Estimates, from a fitted model

# ML-estimated heat of formation [eV/atom]; ML-estimated Debye characteristic temperature [K]
ordered K$_{1.5}$Li$_{0.5}$WO$_{4}$ | -2.3 240
Y2FeAgO5 | -2.7 390
ZrGe | -0.9 420
InCo | -0.03 300
Cl$_{6}$GdNaRb$_{2}$ (Fm-3m) | -2.4 200
LuGa$_{2}$ | -0.63 280
Na$_{3}$YAs$_{3}$Br$_{15}$ | -1.1 140
ErBrO (R-3m) | -3.3 230
Bi$_{2}$Se$_{2.68}$Te$_{0.32}$ (R-3m) | -0.28 180
Ge$_{3}$Sb$_{4}$ | 0.03 220
Se$_{13}$Eu | -0.27 150
CsPF6 | -3.0 170
BiS$_{0.7}$Se$_{0.3}$I | -0.39 130
SrIr12 | -0.05 350
NaPt | -0.26 240
Al$_{5}$Sb$_{3}$P$_{2}$O$_{17}$ | -2.7 400
NbPd (Cmcm) | -0.32 330
NaCu$_{2}$PO$_{5}$ | -1.8 430
Zr$_{2}$NiP$_{3}$ | -1.2 460
AgSi$_{2}$ | 0.09 350
CsRb2LaCl6 | -2.4 150
CoEu$_{2}$O$_{7}$P | -2.9 410
LaYb$_{4}$HO$_{7}$ | -3.4 360
Mg2Pd11 | -0.27 290